# Machine-learning estimates for materials that may not exist

amorphous As85Mg11Ti4 oxynitride with 38% N; ML-DFT-r2SCAN (remark: a learned potential made the glass); formation energy -1.3 eV/atom
melt-quenched amorphous silicon scandium oxide (Sc/(Si+Sc) = 0.3); ML-DFT-r2SCAN (remark: a learned potential made the glass); formation energy -3.1 eV/atom
melt-quenched amorphous silicon yttrium scandium aluminum oxide (Y/(Si+Y+Sc+Al) = 0.27, Sc/(Si+Y+Sc+Al) = 0.16, Al/(Si+Y+Sc+Al) = 0.11); ML-DFT-r2SCAN (remark: a learned potential made the glass); formation energy -3.3 eV/atom
melt-quenched amorphous SiAlBaON (18.7 at.% Si, 14.5 at.% Al, 5 at.% Ba, 56.8 at.% O and 4.9 at.% N); ML-DFT-r2SCAN (remark: a learned potential made the glass); formation energy -2.9 eV/atom
melt-quenched amorphous Ge-S-Sb-As (33 at.% S, 15 at.% Sb and 5 at.% As, balance Ge); ML-r²SCAN+D3 (remark: a learned potential made the glass); formation energy -0.1 eV/atom
melt-quenched amorphous S-As-Ge-Ga (24 at.% As, 15 at.% Ge and 11 at.% Ga, balance S); ML-r²SCAN+D3 (remark: a learned potential made the glass); formation energy -0.3 eV/atom
melt-quenched amorphous Se-Si-Te (22 at.% Si and 16 at.% Te, balance Se); ML-r²SCAN+D3 (remark: a learned potential made the glass); formation energy -0.2 eV/atom
melt-quenched amorphous SiScON (34.6 at.% Si, 2.2 at.% Sc, 44.2 at.% O and 18.9 at.% N); ML-DFT-r2SCAN (remark: a learned potential made the glass); formation energy -2.3 eV/atom
melt-quenched amorphous S-Ge-Ga (21 at.% Ge and 11 at.% Ga, balance S); ML-r²SCAN+D3 (remark: a learned potential made the glass); formation energy -0.3 eV/atom
melt-quenched amorphous Se-Ge-Te (20 at.% Ge and 15 at.% Te, balance Se); ML-r²SCAN+D3 (remark: a learned potential made the glass); formation energy -0.1 eV/atom
melt-quenched amorphous S-Ge-Si-Sb-As (19 at.% Ge, 14 at.% Si, 12 at.% Sb and 12 at.% As, balance S); ML-r²SCAN+D3 (remark: a learned potential made the glass); formation energy -0.3 eV/atom
melt-quenched amorphous S-Si-Ge (19 at.% Si and 8 at.% Ge, balance S); ML-r²SCAN+D3 (remark: a learned potential made the glass); formation energy -0.4 eV/atom
amorphous Ge38Ga12Te50; ML-r²SCAN+D3 (remark: a learned potential made the glass); formation energy 0.0 eV/atom
melt-quenched amorphous Se-Ge-Si-Sb (34 at.% Ge, 14 at.% Si and 6 at.% Sb, balance Se); ML-r²SCAN+D3 (remark: a learned potential made the glass); formation energy -0.1 eV/atom
amorphous As16Ge9Te31Se44; ML-r²SCAN+D3 (remark: a learned potential made the glass); formation energy 0.0 eV/atom
melt-quenched amorphous silicon tantalum scandium aluminum oxide (Ta/(Si+Ta+Sc+Al) = 0.28, Sc/(Si+Ta+Sc+Al) = 0.24, Al/(Si+Ta+Sc+Al) = 0.14); ML-DFT-r2SCAN (remark: a learned potential made the glass); formation energy -3.1 eV/atom
melt-quenched amorphous silicon aluminum tantalum oxide (Al/(Si+Al+Ta) = 0.24, Ta/(Si+Al+Ta) = 0.14); ML-DFT-r2SCAN (remark: a learned potential made the glass); formation energy -2.9 eV/atom
amorphous Ta53Mg36As11 oxide; ML-DFT-r2SCAN (remark: a learned potential made the glass); formation energy -2.8 eV/atom
melt-quenched amorphous magnesium aluminum oxide (Mg₀.₉₇Al₀.₀₃O₁.₀₁₅); ML-DFT-r2SCAN (remark: a learned potential made the glass); formation energy -2.7 eV/atom
melt-quenched amorphous silicon aluminum tantalum oxide (Al/(Si+Al+Ta) = 0.32, Ta/(Si+Al+Ta) = 0.06); ML-DFT-r2SCAN (remark: a learned potential made the glass); formation energy -3.0 eV/atom
melt-quenched amorphous S-In (13 at.% In, balance S); ML-r²SCAN+D3 (remark: a learned potential made the glass); formation energy -0.1 eV/atom
melt-quenched amorphous Te-Se-As-Sb (17 at.% Se, 12 at.% As and 9 at.% Sb, balance Te); ML-r²SCAN+D3 (remark: a learned potential made the glass); formation energy 0.1 eV/atom
amorphous As31Ga28Te29Se12; ML-r²SCAN+D3 (remark: a learned potential made the glass); formation energy -0.2 eV/atom
amorphous Sb11Ge10S79; ML-r²SCAN+D3 (remark: a learned potential made the glass); formation energy -0.1 eV/atom
amorphous Se58Mg21Sr21 oxynitride with 23% N; ML-DFT-r2SCAN (remark: a learned potential made the glass); formation energy -1.8 eV/atom
amorphous Sb15Se72S13; ML-r²SCAN+D3 (remark: a learned potential made the glass); formation energy 0.0 eV/atom
melt-quenched amorphous S-Se-Ge (21 at.% Se and 17 at.% Ge, balance S); ML-r²SCAN+D3 (remark: a learned potential made the glass); formation energy -0.1 eV/atom
melt-quenched amorphous scandium yttrium aluminum oxide (Sc₀.₃₇Y₀.₃₆Al₀.₂₇O₁.₅); ML-DFT-r2SCAN (remark: a learned potential made the glass); formation energy -3.5 eV/atom
amorphous Sb82Mg18 oxide; ML-DFT-r2SCAN (remark: a learned potential made the glass); formation energy -2.0 eV/atom
melt-quenched amorphous silicon scandium aluminum oxide (Sc/(Si+Sc+Al) = 0.2, Al/(Si+Sc+Al) = 0.12); ML-DFT-r2SCAN (remark: a learned potential made the glass); formation energy -3.1 eV/atom
melt-quenched amorphous silicon lanthanum oxide (La/(Si+La) = 0.42); ML-DFT-r2SCAN (remark: a learned potential made the glass); formation energy -3.3 eV/atom
amorphous Sb28Si10Se32S30; ML-r²SCAN+D3 (remark: a learned potential made the glass); formation energy -0.3 eV/atom